* Rh (001) on NiSi (011) (MnP type): ML-r2SCAN+rVV10 (remark: this method failed a lab check) W_sep 4.70 J/m²